These calculated values have been blurred a little, so none is exact.

According to approximate HSE, the pairing energy (energy released on pairing) for neutral defects for a defect pair of Si-site Ga and a K interstitial in low quartz (silicon(IV) oxide) equals about 7.43 eV.
In this work, the pairing energy (energy released on pairing) for neutral defects for Mg on Cu's site next to Mg on Cu's site in Cu2O (Pn-3m) (remark: the host may rearrange around Mg_Cu–Mg_Cu(0)) at the approximate HSE level is 2.18 eV.
The approximate HSE functional places the pairing energy (energy released on pairing) for neutral defects for a defect pair of Si-site P and a C vacancy in 3C-carborundum at 1.19 eV.
For the pairing energy (energy released on pairing) for neutral defects of a defect pair of Si-site P and a H interstitial in zircon-type hafnium(IV) silicate, approximate HSE yields about 3.47 eV.
As for a defect pair of Zn-site Ag and Zn-site Na in wurtzite zinc monoxide (P63mc, hexagonal) (remark: a level of Na_Zn may be missing), the pairing energy (energy released on pairing) for neutral defects with approximate HSE comes out at about 0.75 eV.
The approximate HSE functional places the pairing energy (energy released on pairing) for neutral defects for B on Si's site next to Si on Hf's site in HfSiO4 (I41/amd) at 2.21 eV.
At the approximate HSE level, the pairing energy (energy released on pairing) for neutral defects for a defect pair of La-site Al and La-site Ge in hexagonal lanthanum(III) oxide is about 0.41 eV.
With approximate HSE, the pairing energy (energy released on pairing) for neutral defects for a defect pair of As-site N and As-site Se in cubic gallium monoarsenide is 0.2 eV.
The approximate HSE functional places the pairing energy (energy released on pairing) for neutral defects for a defect pair of O-site N and O-site N in hexagonal germanium oxide at about 1.33 eV.
